Predictions of a model fitted to DFT.

[ML-r2SCAN meta-GGA] a-SiO2/(Ac,Th)Ox/a-HfO2 (Ac:Th = 75:25 in the interlayer) (remark: a learned potential made the glass; this method failed a lab check; the HfO2 is largely crystalline): threshold voltage shift ΔVth = -0.552 V